These calculated values have been blurred a little, so none is exact

When the N_O-V_O pair in hexagonal La2O3 is calculated with approximate HSE06 (remark: a level of N_O–v_O may be missing), the -2/-3 ionization level above the VBM is 4.72 eV.